# ML estimates for known or invented materials (not calculations)

ML-r2SCAN and r2SCAN+rVV10 run on lithium lanthanum sulfide (LiLaS2) (#166) finished: wavenumber of the highest-lying longitudinal polar phonon = 348 cm^-1
ML-r2SCAN and HSE06 run on Bi2Ge2O7 (#92) finished: wavenumber of the highest-lying longitudinal polar phonon = 879 cm^-1
ML-r2SCAN+rVV10 and r2SCAN run on magnesium tin oxide (Mg3Sn2O7) (#65) finished: wavenumber of the highest-lying longitudinal polar phonon = 754 cm^-1
ML-DFT (r2SCAN) run on Ag4Ge4Hf2Ho2O17 (#60) finished: wavenumber of the highest-lying longitudinal polar phonon = 883 cm^-1